# Learned estimates of DFT results for possibly hypothetical materials (not simulated directly)

When Gd(OH)S (Pnma) is calculated with ML-HSE06, the estimated electronic band gap is 3.8 eV. We ran ML-HSEsol on Ag23AlTh12Se36 (Cm) and found that its estimated electronic band gap is 1.9 eV. We ran ML-DD-r2SCANH with spin-orbit coupling on Ag3CuB20S32 (I-42m) and found that its estimated electronic band gap is 3.1 eV. We ran ML-HSE06 on Ga11BO18 (P3) and found that its estimated electronic band gap is 4.5 eV.